Machine-learning estimates, not calculations

tetragonal BaTiO3(100)/cubic BaZrO3(110) junction; surrogate r2SCAN+rVV10; work of separation (WoS) 1.98 J m-2
cubic TaIr3(111)/hexagonal Mg(10-10) junction; surrogate r2SCAN+rVV10; work of separation (WoS) 3.05 J m-2
cubic LaS(100)/hexagonal Pt2Si3(10-10) junction; surrogate r2SCAN+rVV10; work of separation (WoS) 1.72 J m-2
paraelectric BaAl2O4(0001)/cubic SrO(100) junction; surrogate r2SCAN+rVV10; work of separation (WoS) 1.53 J m-2
tetragonal Cr5B3(101)/fcc Pt(100) junction; surrogate r2SCAN+rVV10; work of separation (WoS) 5.61 J m-2
Fm-3m ZrC(100) on P-43m Cu3TaTe4(100); surrogate r2SCAN+rVV10 (remark: this method failed a lab check: work of separation); work of separation (WoS) 0.93 J m-2
cubic BaMoO3(111)/β-K2SO4(100) junction; surrogate r2SCAN+rVV10 (remark: this method failed a lab check: work of separation); work of separation (WoS) 0.86 J m-2
monoclinic TaAs2(20-1)/orthorhombic Na3AgO2(011) junction; surrogate r2SCAN+rVV10 (remark: this method failed a lab check: work of separation); work of separation (WoS) 1.29 J m-2